Estimates, from a fitted model

Table. ML-estimated shear modulus μ [GPa].
Ga2Fe3Si2.92Ge0.08O12 is 82
Ta2TiMn is 62
intermetallic NbAu is 73
H2C3SeN is 6.1
Ni4Sb10.55Sn1.45 is 40.4
TiSiO4 (titanium orthosilicate) is 89
intermetallic MoSnGa2 (P6_3/mmc) is 54
Cu2Ga0.06Ge0.94Se3 is 21.9
SrH4SO6 is 15.2
K5Fe3F14 (potassium iron fluoride) is 23.1
Eu2MgSb2 is 26.8
P-1 FeAs2F12 is 9.7
P4/nmm LaPtS2 is 34.2
Eu2FeO4 (europium iron oxide) is 54
Ti3Zr2Si3N2 is 120
Al1.9Pt2.1 is 80
P6_3/mmc Mn2GeSi is 80
Hf0.8Zr0.2C0.967 (hafnium zirconium carbide) is 186
Si2V2O is 89
Cr2NbPS8 is 23.8
RbRhF4 (rubidium rhodium fluoride) is 26.4
B0.97Si0.03 is 162
intermetallic LaAlCo4 is 41.7
Ni2GeH2O5 is 55
PrB2Si2 is 85
NaGaGe3O8 is 35.5
SrPdSb is 25.9
SrNd2Ga2O7 (strontium neodymium gallium oxide) (I4/mmm) is 85
P4_2/mnm BiTaS2O8 is 32.6
Sc2Si3Fe3O12 is 70
CrBa5O8 (chromium barium oxide) is 28.7
LuNa3Ge2O7 is 34.2